Machine-learning estimates, not calculations

diamond cubic silicon (Fd-3m), complex formed by a vanadium interstitial defect and a substitutional Zn impurity | ML-estimated HSE06 hybrid DFT (remark: shallow levels aren't counted) | transition level ε(+/0) measured from the VBM: 0.44 eV
silicon carbide (F-43m), diffusion of the Sc(C)-V(C) complex, 3C, q=+3 | surrogate r2SCAN meta-GGA | migration barrier: 5.6 eV